{"formula": "monoclinic Al₂CoSe₄", "sg": "C2/m", "xc": "ML-r²SCAN", "first-order pressure coefficient of the electronic gap [meV/GPa]": -37}
{"formula": "rhombohedral F₂₁FeMnMo₃", "sg": "R3̄", "xc": "ML-r2SCAN+U", "first-order pressure coefficient of the electronic gap [meV/GPa]": -30}
{"formula": "orthorhombic Ag₂CaF₈Zr", "sg": "Pmmm", "xc": "ML-r²SCAN", "first-order pressure coefficient of the electronic gap [meV/GPa]": -10}
{"formula": "rhombohedral O₃ScTl", "sg": "R3̄", "xc": "ML-r²SCAN", "first-order pressure coefficient of the electronic gap [meV/GPa]": 26}
{"formula": "orthorhombic C₈H₁₂MnN₂O₄S", "sg": "Pmc2₁", "xc": "ML-r2SCAN+rVV10", "first-order pressure coefficient of the electronic gap [meV/GPa]": -126}
{"formula": "triclinic F₆LiSn", "sg": "P1̄", "xc": "ML-r²SCAN", "first-order pressure coefficient of the electronic gap [meV/GPa]": -18}
{"formula": "monoclinic MnO₆SrTe", "sg": "C2/c", "xc": "ML-r2SCAN+U", "first-order pressure coefficient of the electronic gap [meV/GPa]": 24}
{"formula": "trigonal BaO₆PdTe", "sg": "P312", "xc": "ML-r²SCAN", "first-order pressure coefficient of the electronic gap [meV/GPa]": 23}